Compound  Space group  System  Theory  RPBE-calculated sulfur adsorption energy ΔE_S* [eV]
LaMo$_9$Ru$_2$SnTi$_3$  No. 225  (110) face  ML-RPBE  -2.99